Estimated by a model fitted to DFT

[surrogate r2SCAN+rVV10] fcc Pd(111) on cubic LaRh2(111): separation work = 3.5 J/m²
[surrogate r2SCAN+rVV10] α2-Ti3Al(10-10) on orthorhombic V3B4(001): separation work = 5.04 J/m²
[surrogate r2SCAN+rVV10] rhombohedral Sb(0001) on monoclinic MoO2(10-1): separation work = 0.4 J/m²
[surrogate r2SCAN+rVV10] monoclinic CuAl(001) on tetragonal CoGa3(001): separation work = 2.62 J/m²
[surrogate r2SCAN+rVV10] cubic LaTe(100) on orthorhombic GeAsSe(001) (remark: this method failed a lab check: work of separation): separation work = 0.99 J/m²
[surrogate r2SCAN+rVV10] AlB2-type YSi2(10-10) on orthorhombic Zn2SnO4(001) [spinel (100)] (remark: this method failed a lab check: work of separation): separation work = 1.54 J/m²
[surrogate r2SCAN+rVV10] fcc Ni(100) on tetragonal InGaP2(001) [zincblende (100)] (remark: this method failed a lab check: work of separation): separation work = 3.43 J/m²
[surrogate r2SCAN+rVV10] L12 VIr3(110) on monoclinic Pd7Se2(100): separation work = 3.98 J/m²